At the ML-DFT-r2SCAN level, a (0 1 0)-oriented surface of Al2MgGeN4 in #36 (from the bulk band edges) shows an E_vac − E_VBM of 5.6 eV. According to ML-r2SCAN+rVV10, a (0 0 1)-oriented surface of Mn2BaSe3 in #63 (from the bulk band edges) has an E_vac − E_VBM of 5.1 eV. According to ML-DFT-HSE06, a (1 1 1)-oriented surface of GeSF2 in #52 (from the bulk band edges) has an E_vac − E_VBM of 8.4 eV. At the ML-DFT-HSE06 level, a (1 1 -1)-oriented surface of SnS4 in #15 (from the bulk band edges) shows an E_vac − E_VBM of 5.9 eV.